Estimates from a network trained on simulations for materials that may not exist (not first-principles results).

With ML-r²SCAN+rVV10, we obtain for the (Cs_Mg + Mg_Cs) defect complex in CsMg2Br5 (space group I4/mcm) (charge: 0) a formation energy of a close antisite pair of 2.3 eV.